Values estimated by a neural network for possibly hypothetical materials (not calculations).

Y3Ag2Cu [#123]
functional: ML-DFT (r2SCAN)
400–700 nm absorption cross section per volume of a sphere in water in the small-particle limit: 32.4 μm²/μm³

Ca2Zn5Ga [#14]
functional: ML-DFT (r2SCAN)
400–700 nm absorption cross section per volume of a sphere in water in the small-particle limit: 18.0 μm²/μm³